{"compound": "interface between ScGe and InAlP2 (001)", "method": "ML-r²SCAN", "interfacial energy per unit area (γ_int) [J/m2]": -0.39}
{"compound": "orthorhombic Ge2RuZn4Te2", "space_group": "Cmmm", "method": "ML-GGA-PBEsol", "intrinsic resistivity at 300 K [uOhm cm]": 71}
{"compound": "hexagonal Na2CrTi2S6", "space_group": "P63mc", "method": "ML-r²SCAN", "CBM effective mass [m0]": 1.57}
{"compound": "tetragonal Co2AlBi", "space_group": "I4/mmm", "system": "(112) surface", "method": "ML-RPBE", "E_ads(H) from RPBE [eV]": -0.39}